Surrogate-model predictions

Within ML-HSE06, H at an interstitial site immediately neighbouring As substituting for O in rutile TiO2 (remark: shallow levels aren't counted) is found to have a ε(+6/+4) − E_V of 1.75 eV. Au on Si's site next to interstitial vanadium (V, which isn't a vacancy) in 3C-SiC (F-43m) was studied in ML-estimated HSE06, where its association energy (Au_Si⁻¹ + vanadiumᵢ⁺¹ → (Au_Si–vanadiumᵢ)⁰, positive means attraction) equals 3.02 eV. Substitutional Mo on the W site as a nearest neighbour of interstitial Be in 2H-WSe2 was studied in ML-predicted HSE06, where its binding energy of the complex formed via Mo_W(0) + Be_i(0) → Mo_W–Be_i(0) equals -0.05 eV. Within ML-HSE06, the Sr-on-Zr substitution as a nearest neighbour of a single Ag atom replacing Zr in monoclinic ZrO2 is found to have a charge-conserving binding energy for Ag_Zr(-1) + Sr_Zr(0) → Ag_Zr–Sr_Zr(-1) of 1.24 eV. The nearest-neighbour pair of substitutional Bi on the Ge site and O at an interstitial site in diamond-cubic Ge (Fd-3m) was studied in ML-HSE06, where its binding energy evaluated at mid-gap equals 0.01 eV. As migration by the interstitial mechanism in SiO2 (P3221) (α-quartz, charge +3) was studied in surrogate r2SCAN, where its migration energy equals 0.53 eV. Within ML-HSE06, the Si monovacancy in the first coordination shell of Cu at a site normally held by Si in Si2N2O (Cmc21) is found to have a stabilization energy of the pair in Cu_Si(-1) + v_Si(+1) → Cu_Si–v_Si(0) of 2.32 eV. A complex of Se on the O site and a vacant O site in bixbyite In2O3 (Ia-3) was studied in ML-predicted HSE06 (remark: shallow levels aren't counted), where its (+8/+6) level measured from the valence band maximum equals 0.06 eV. Within estimated HSE06, the nearest-neighbour pair of Na occupying one Ga site and O at an interstitial site in β-Ga2O3 is found to have a fixed-charge binding energy for Na_Ga(0) + O_i(+1) → Na_Ga–O_i(+1) of 1.59 eV. Within estimated HSE06, a Mn_i interstitial beside a Ge_C substitution in C (Fd-3m) is found to have an energy gain upon Ge_C(0) + Mn_i(-1) → Ge_C–Mn_i(-1) of 0.74 eV. Interstitial Hf atoms in charge state +4 in silicon was studied in ML-predicted HSE06, where its migration energy equals 1.75 eV. The Mn_i defect next to Ti occupying one Hf site in polar orthorhombic HfO2 was studied in estimated HSE06, where its binding energy of the neutral pair equals 0.78 eV. The Te_O–V_O complex with charge +2 in zircon, ZrSiO4 was studied in ML-estimated r2SCAN, where its kinetic barrier to long-range diffusion equals 3.26 eV. Within surrogate HSE06, Sr at a site normally held by Ga in the first coordination shell of Nb at a site normally held by Ga in CuAu-I ordered InGaAs2 (P-4m2) (an ordered alloy) is found to have a binding energy (positive if they attract) (Fermi level at mid-gap) of 0.58 eV. Within estimated HSE06, the first-neighbour pair formed by the Mn interstitial and the C interstitial in cubic InP (F-43m) is found to have a fixed-charge binding energy (q = 0) of 1.36 eV. Within surrogate HSE06, a complex of Cu in place of one Al atom and Zr on the Al site in theta-Al2O3 (C2/m) is found to have a pair binding energy at total charge 0 of 0.73 eV. Within surrogate HSE06, a complex of the F_As substitutional defect and N occupying one As site at nearest-neighbour separation in zinc-blende AlAs (F-43m) is found to have a fixed-charge binding energy (q = 0) of 0.42 eV. Within estimated HSE06, interstitial O beside substitutional S on the N sublattice in wurtzite AlN is found to have a complex binding energy for total charge -1 of 1.43 eV. Al at a Si site beside an Al atom occupying a Si site in β-Si3N4 was studied in estimated HSE06 (remark: shallow levels aren't counted), where its E(+1/0) − E_VBM equals 0.02 eV. Within ML-estimated HSE06, a nearest-neighbor pair of scandium replacing a hafnium atom and silver on the zirconium site in HfZrO4 (Pc) (an ordered alloy) is found to have a reaction energy gain for Ag_Zr(-2) + Sc_Hf(-1) → Ag_Zr–Sc_Hf(-3) of -0.11 eV. A complex of a Cl atom occupying a N site and a H atom at an interstitial site in wurtzite GaN was studied in ML-HSE06, where its binding energy of the complex formed via Cl_N(+2) + H_i(-1) → Cl_N–H_i(+1) equals 1.7 eV. A complex of a Re_La substitution and a Zr atom occupying a La site in hexagonal La2O3 was studied in surrogate HSE06 (remark: shallow levels aren't counted), where its energy of the +4/+3 transition above the valence band top equals 1.68 eV. A complex of Al at a Ga site and an As vacancy in zinc-blende GaAs (F-43m) was studied in ML-HSE06, where its binding energy, neutral complex from neutral partners equals 0.25 eV. The Ca_Zr-V_Zr pair in ZrN (rock-salt) was studied in ML-r2SCAN, where its rate-limiting migration barrier equals 3.59 eV. Within estimated r2SCAN, interstitially diffusing He in charge state 0 in zinc-blende ZnTe is found to have a long-range migration barrier of 0.67 eV. Within estimated HSE06, Nb occupying one W site as a nearest neighbour of Mg substituting for W in bulk 2H-WS2 is found to have a binding energy with the Fermi level at the conduction band's bottom of -1.53 eV. Vacancy-mediated As diffusion in HfSiO4 (I41/amd) (zircon-type, on O's site, paired with a vacancy of O, charge -1) was studied in estimated r2SCAN, where its long-range migration barrier equals 3.92 eV. An In_Ge substitution paired with a titanium atom occupying a germanium site in quartz-type GeO2 was studied in surrogate HSE06 (remark: shallow levels aren't counted), where its thermodynamic +1/0 level above the valence band equals 0.64 eV. Fe atom at an interstitial site with charge +3 in BeO (P63mc) (wurtzite) was studied in estimated r2SCAN, where its activation energy for migration equals 1.55 eV. Sn occupying one Mo site paired with the Cl-on-S substitution at nearest-neighbour distance in bulk 2H-MoS2 was studied in ML-predicted HSE06, where its charge-neutral pair binding energy equals 1.51 eV. Within ML-HSE06, S on O's site next to a vacancy of O in cubic Sc2O3 (remark: shallow levels aren't counted) is found to have a depth of the +4/+2 level below the CBM of 4.25 eV. The nearest-neighbour configuration of one N atom in an interstitial position and the V_Cd defect in zinc-blende CdTe (F-43m) was studied in surrogate HSE06, where its binding energy of the complex formed via v_Cd(0) + N_i(0) → v_Cd–N_i(0) equals 1.29 eV.